{"compound": "aluminum phosphide/Al0.5Ga0.5As0.8125Sb0.1875 (substrate: GaAs(001))", "method": "ML-HSE06 + SOC", "remark": "this method failed a lab check", "band offset CBM(Al0.5Ga0.5As0.8125Sb0.1875) − CBM(AlP) [eV]": 0.66}